Estimates, from a fitted model

Columns: ML-estimated band gap [electron-volts]; ML-estimated heat conductivity [W/m·K]; ML-estimated Debye θ [kelvins]; ML-estimated modulus of compression [GPa]; ML-estimated melting point [K]
RbSc0.08I0.92 is 2.70 0.91 115 11.4 914
Sr5OSe4 (No. 71) is 3.54 3.16 249 51 2028
YKTe2 is 2.44 2.20 200 29.7 1583
Cs2Al2Se5 is 2.63 0.73 138 14.3 972
RbPb1.9Pd0.1Br5 is 2.82 0.345 117 14.6 695
NaTlZn15Se3S14 is 2.73 2.13 292 64 1498
Sc2GeS5 is 2.15 2.94 350 59 1498
LuMn0.9Zn0.1O3 is 1.41 3.01 425 182 2024